Machine-learning estimates, not calculations

Task: estimate the ML-predicted r2SCAN result for diffusing Re interstitials in the +2 charge state in 4H-SiC.
Answer: migration enthalpy 2.39 eV